Estimates, from a fitted model

For each compound: ML-estimated formation enthalpy [eV/atom]; ML-estimated mean atomic volume [Å³ per atom]
Am2S3: -2.18 22.3
USO5: -2.40 14.90
UBr2O2: -2.37 23.7
SrUMn3O10: -2.53 12.17
U2P2O11: -2.92 15.37
ThAu: -0.70 25.1
Pb3Th5: -0.49 30.7
K2NaPuO6: -2.10 15.68